Estimates for ideal, clean interfaces

I4/mcm Mo5Ge3(101) on I4/mcm Ta2B(211) | surrogate r²SCAN+rVV10 | work of separation W_sep 4.47 J/m^2
BaS3(100) grown on KAuO2(011) | surrogate r²SCAN+rVV10 | work of separation W_sep 0.8 J/m^2